Approximate values from a learned model for possibly hypothetical materials (not first-principles results)

Sc₃Ir₄Al in I4/mmm was studied in ML-r2SCAN, where its reflectance (633 nm) equals 60 %.
AlCo₆SnC₂ in I4/mmm was studied in ML-r2SCAN, where its reflectance (633 nm) equals 51 %.
Within ML-r2SCAN+rVV10, Sn₄ZrBi₂S in P2/m is found to have a reflectance (633 nm) of 67 %.
Within ML-r2SCAN, Ni₃ZnC₂ in P6₃/mmc is found to have a reflectance (633 nm) of 51 %.
Within ML-r2SCAN, SrIr6SiSb3 in P-6m2 is found to have a reflectance (633 nm) of 48 %.
Within ML-r2SCAN, ZnCu₁₂Ag₉S₂ in P2₁/m is found to have a reflectance (633 nm) of 64 %.
YLa₇Ga₅ in Imm2 was studied in ML-r2SCAN, where its reflectance (633 nm) equals 62 %.
Within ML-r2SCAN, Y₂Ag₆Sb in C2/m is found to have a reflectance (633 nm) of 57 %.
Ti₂Ir₄Zn₃ in C2/m was studied in ML-r2SCAN, where its reflectance (633 nm) equals 55 %.
Within ML-r2SCAN, Ca₂Ni₃Zn in P6₃/mmc is found to have a reflectance (633 nm) of 60 %.
CaNiZn in P-62m was studied in ML-r2SCAN, where its reflectance (633 nm) equals 64 %.
Ca₃Ir₂Ge₃ in Cmcm was studied in ML-r2SCAN, where its reflectance (633 nm) equals 46 %.